Values estimated by a neural network for materials that may not exist (not first-principles results)

formula	symmetry	case	functional	result
Mn4SbS3	P63/mmc, no. 194	(20-23) facet	ML-r2SCAN+rVV10	surface energy 0.79 J/m2
Cu4O3(O2)	C2	-	ML-r2SCAN+U+rVV10	hole mass 3.22 m_e